| crystal | space group | functional | static k value |
|---|---|---|---|
| CoMnAlO4 | No. 91 | ML-r²SCAN+U, with HSE06's ε∞ | 10.5 |
| Al3Ga7As8P2 | No. 164 | ML-r2SCAN meta-GGA | 12.3 |
| ordered Mg0.5Zn0.5O | No. 166 | ML-HSEsol | 15.4 |
| FrCsSi3Bi2O10 | No. 43 | ML-r2SCAN meta-GGA | 13.2 |